Machine-learning estimates for real and hypothetical materials (not calculations):

According to ML-r²SCAN, YAl3(LaSe3)4 (space group R32) has an effective mass of holes in the a–b plane of 1.2 mₑ. According to ML-r²SCAN, CuNi4Ag13Pd3W (space group P-6m2) has a characteristic Debye temperature Θ of 268 K. At the ML-r²SCAN level, cubic CoPt₆Zn (space group Fm3̄m, No. 225) shows a universal anisotropy index A^U of 0.3. At the ML-r²SCAN+U level, triclinic FeZnTe₃O₈ (space group P1̄, No. 2) shows a bulk modulus of 47 GPa. At the ML-HSE level, monoclinic Mn₁₆H₁₆FSbO₃ (space group P2₁, No. 4) shows an estimated direct band gap of 2.1 eV. According to ML-r²SCAN, a (011̄)-oriented triclinic ZnBa₂SeO₆ surface (space group P1̄, No. 2) has an estimated surface gap of 1.5 eV. According to ML-r²SCAN, LaYAuAl (space group P42/mnm) has an energy of the lowest plasmon mode of 12 eV. According to ML-r²SCAN and HSE06, triclinic SnHf₃F₁₄ (space group P1̄, No. 2) has a max. polar LO freq. of 631 cm⁻¹.